Approximate values: calculated results with some random noise added.

Note that the approximate r2SCAN+rVV10 with HSE06 band edges hole barrier from the lower sheet into the upper for GeH on MoSSe (remark: this method failed a lab check: barrier for holes) is about -0.3 eV.
The table lists the approximate r2SCAN+rVV10 with HSE06 band edges electron barrier from the lower sheet into the upper for WTeSe on MoTeSe as about 0.17 eV.
With the approximate r2SCAN+rVV10 with HSE06 band edges functional, the valence offset (film less substrate) for R-3m KSmS2(0001) on I-42m Ag2BaGeS4(100) (remark: 4f levels left out) works out to about 0.7 eV.
For a F–vacancy defect pair (F_C–Vac_Si) in 4H-silicon carbide (remark: v_Si can rearrange into a lower defect), the approximate DFT-HSE06 binding energy (positive if they attract) (between neutral defects) is 5.10 eV.
Modelling a Ge–Y defect pair (Ge_Al–Y_Al) in α-alumina with approximate DFT-HSE06, one finds that the metastable transition level below conduction band (-1/-2) is 0.61 eV.
Density functional theory with approximate DFT-HSE06 puts the binding energy (positive if they attract) (Mg_Hf(0) + H_i(+1) → Mg_Hf–H_i(+1)) for a Mg–H defect pair (Mg_Hf–H_i) in o-hafnium oxide (Pca2_1, #29) (remark: the host may rearrange around Mg_Hf–H_i(+1); the host may rearrange around Mg_Hf(0)) at about 0.4 eV.
Within approximate r2SCAN+rVV10 with HSE06 band edges, the conduction offset (film less substrate) for CaGeN2(110)/bismuth trifluoride (101) comes to about 1.2 eV.
This section concerns a C–Ta defect pair (C_O–Ta_Hf) in m-hafnium oxide, whose binding energy (positive if they attract) (C_O(+3) + Ta_Hf(+1) → C_O–Ta_Hf(+4)) in approximate DFT-HSE06 is about -0.54 eV.
